Output of a DFT surrogate (not simulated directly)

Cs24YBi7Br42Cl6 [Pnma]
functional: ML-r²SCAN+rVV10
predicted energy gap: 3.5 eV

β-Al$_{1.25}$In$_{0.25}$Ga$_{0.5}$O$_{3}$/β-In$_{0.25}$Ga$_{1.75}$O$_{3}$ heterostructure grown on β-Al$_{0.5}$In$_{0.5}$GaO$_{3}$($\bar{2}$01)
functional: an ML model of a dielectric-dependent hybrid + SOC
remark: this method failed a lab check
E$_{c}$(second layer) - E$_{c}$(first layer): -0.7 eV

CdS0.375Se0.5625Te0.0625/GaAs0.0625Sb0.9375 on ZnTe(001)
functional: ML-HSE06 + SOC
remark: this method failed a lab check
E$_{c}$(second layer) - E$_{c}$(first layer): 0.6 eV

(201) orthorhombic LaRuGe surface [#62]
functional: ML-r²SCAN+rVV10
specific surface energy: 1.3 J m⁻²

(001) orthorhombic Rb$_{3}$CuPb$_{4}$ surface [#59], from the bulk band edges
functional: ML-r2SCAN
VBM depth below vacuum: 2.3 eV

orthorhombic Y$_{5}$Sn$_{2}$Te$_{2}$ [#64]
functional: ML-r2SCAN
modulus of rigidity: 33 GPa

hexagonal NbN(10$\bar{1}$1)/rhombohedral Al$_{2}$O$_{3}$(0001) Schottky contact
functional: ML-r²SCAN+rVV10 with HSE06 band edges
remark: this method failed a lab check
Schottky barrier to the conduction band: 3.4 eV

tetragonal Mg$_{3}$In$_{2}$SiO$_{8}$ [#139], oxygen interstitial migration, ion charge: -2, path: the easiest
functional: ML-r²SCAN on a learned potential's paths
activation energy for migration: 0.9 eV

Y6AlSb2 [P-62m]
functional: ML-r²SCAN+rVV10
ħω_p: 1.8 eV

amorphous La63Si28Zr9 oxide
functional: ML-r²SCAN+rVV10
remark: a learned potential made the glass
mass per unit volume: 5.4 g/cc

CuPd(110)/ZrSi$_{2}$(001) interface
functional: ML-r²SCAN+rVV10
remark: this method failed a lab check
work of separation W$_{sep}$: 3.7 J m⁻²

orthorhombic Li$_{2}$ZrBr$_{6}$ [#47]
functional: ML-r²SCAN+rVV10
conduction-band effective mass: 2.3 mₑ